Learned estimates of DFT results for known or invented materials (not first-principles results)

According to ML-r2SCAN+rVV10, Fm-3m ScB12(111) on P63/mmc Ru(0001) (remark: this method failed a lab check) has a work of separation of 6.1 J m-2. According to ML-r2SCAN+rVV10, Fm-3m Ag(100) on F-43m GaSb(110) (remark: this method failed a lab check) has a work of separation of 1.2 J m-2. At the ML-r2SCAN+rVV10 level, Pm-3n V3Sb(100) on Pm-3m SrTiO3(110) (remark: this method failed a lab check) shows a work of separation of 2.1 J m-2. At the ML-r2SCAN+rVV10 level, Fm-3m Ag(100) on P63mc BeO(10-10) (remark: this method failed a lab check) shows a work of separation of 0.6 J m-2.